Approximate values from a learned model for materials that may not exist.

ML-r2SCAN+rVV10 gives amorphous Hf54Al24Ti22 oxide (remark: a learned potential made the glass) a mass density of 7.12 g/cm3. ML-HSE06 on a learned potential's paths gives Sn vacancy hopping in InSnSiN3 (P2_1) (ion charge: 2, path: the easiest) a migration barrier of 1.64 eV. ML-r2SCAN meta-GGA gives a (11-26)-oriented Sr3GeO surface (R-3m) an ionization energy of 2.18 eV. ML-r2SCAN meta-GGA predicts that Lu2ZrO5 (Cmcm) has a K_0 of 157 GPa. ML-HSE06 + spin-orbit coupling gives the In0.0625Al0.9375As0.5P0.5/Ga0.375In0.625P heterojunction (substrate: CdSe0.5Te0.5(001)) (remark: this method failed a lab check) a barrier height for holes going from In0.0625Al0.9375As0.5P0.5 to In0.625Ga0.375P of -0.13 eV. ML-r2SCAN meta-GGA gives Mn in the Au matrix (T = 750 K) an intergranular segregation free energy of -0.05 eV. ML-r2SCAN meta-GGA predicts that a neutral N vacancy in InHfN2 (P6_3/mmc) (N-rich growth conditions) has an energy of formation of 1.03 eV. ML-r2SCAN meta-GGA gives TlBi2O4Cl (P4/mmm) an electron band mass of 0.29 m_e. ML-r2SCAN+rVV10 gives Pt(111) on WSi2(101) (molybdenum disilicide structure) (remark: this method failed a lab check) a work of separation of 4.45 J m-2. ML-r2SCAN meta-GGA gives a (132)-oriented Rh6AlIn5 surface (Cmmm) an electron work function of 4.71 eV. ML-r2SCAN meta-GGA gives the (001) surface of TaMn3Co4 (I4/mmm) a specific surface energy of 2.45 J m-2. ML-r2SCAN+rVV10 with HSE06 band edges gives the α-BiNbO4(100)/cubic Cu3TaS4(100) heterointerface a barrier height for holes going from BiNbO4 to Cu3TaS4 of -2.00 eV. ML-r2SCAN meta-GGA predicts that Mn5Nb3Al4Au3Se13 (P2) has a Drude plasma energy ħΩ_p of 0.68 eV. ML-r2SCAN meta-GGA gives amorphous W70Si26N4 (remark: a learned potential made the glass; the modulus is about 15% above a fully relaxed glass's) an E of 232 GPa. ML-r2SCAN meta-GGA predicts that Ba3Ga3Si2SbO14 (P2_1) has a shear modulus G of 43.7 GPa. ML-r2SCAN+rVV10 with HSE06 band edges gives the cubic NaBr(100)/zircon-type ZrSiO4(110) heterointerface a barrier height for holes going from NaBr to ZrSiO4 of 1.89 eV. ML-r2SCAN meta-GGA predicts that the amorphous SiO2/HfO2 interface modified by an oxide layer of 50 at.% Nd and 50 at.% Zr on a cation basis (remark: a learned potential made the glass; this method failed a lab check; the HfO2 is largely crystalline) has a shift in threshold voltage of -0.350 V. ML-r2SCAN meta-GGA gives a PbIn gate electrode on Al2O3 (remark: a learned potential made the glass) a work of separation with slabs frozen at the interface geometry of 0.31 J m-2. ML-r2SCAN meta-GGA gives a (10-11)-oriented Sc8Ge2O17 surface (P-31m) a meta-GGA (r2SCAN) adsorption energy for *H of -2.12 eV. ML-r2SCAN+rVV10 with HSE06 band edges predicts that 1L-TiS3/VTe2 (remark: this method failed a lab check) has an n-type Schottky barrier height of 0.36 eV. ML-r2SCAN+rVV10 gives amorphous Si0.94Pb0.06O1.94 (remark: a learned potential made the glass) an E of 62 GPa. an ML model of the study of adsorption in HSE06 (starting from r2SCAN's structures) gives a (112)-oriented Ti3PtN surface (Cmcm) an adsorption energy E_ads of H at the HSE06 level of -1.15 eV. ML-r2SCAN+rVV10 gives a monoclinic Zn3Mo2O9(101)/monoclinic LuNbO4(110) stack, fit 3 (remark: this method failed a lab check) a work of separation of 1.22 J m-2. ML-r2SCAN meta-GGA gives Ra3Am3TaSiO11 (P-62m) an average linear thermal expansion coefficient at room temperature of 10.9 10⁻⁶/K.